Estimated by a model fitted to DFT

{"compound": "I4/mcm Ni2B(101) on Cmc21 Bi2SiO5(110)", "method": "surrogate r2SCAN+rVV10", "remark": "this method failed a lab check: work of separation", "interface separation energy [J/m^2]": 1.24}
{"compound": "LiPd(10-11) (P-6m2) on a Ti5Se4(100) (I4/m) substrate", "method": "surrogate r2SCAN+rVV10", "interface separation energy [J/m^2]": 1.35}
{"compound": "TaNi2(110) (I4/mmm) on a magnesium antimonide (0001) (P-3m1) substrate", "method": "surrogate r2SCAN+rVV10", "remark": "this method failed a lab check: work of separation", "interface separation energy [J/m^2]": 2.14}
{"compound": "vanadium dihydride (110) (Fm-3m) on a carbon(0001) (P63/mmc) substrate", "method": "surrogate r2SCAN+rVV10", "interface separation energy [J/m^2]": 0.68}
{"compound": "FeNi3(110) (Pm-3m) on a trinickel silicide (100) (Pm-3m) substrate", "method": "surrogate r2SCAN+rVV10", "interface separation energy [J/m^2]": 4.5}
{"compound": "PdHg(110) (P4/mmm) on a molybdenum monoboride (001) (I41/amd) substrate", "method": "surrogate r2SCAN+rVV10", "interface separation energy [J/m^2]": 2.43}
{"compound": "Im-3m Nb(110) on P63/mmc MnAs(10-10)", "method": "surrogate r2SCAN+rVV10", "interface separation energy [J/m^2]": 2.85}
{"compound": "copper(001)–tantalum hemicarbide (0001) interface", "method": "surrogate r2SCAN+rVV10", "remark": "this method has passed no lab check, and failed one on pairs that react", "work of interfacial separation per unit area [J/m^2]": 4.74}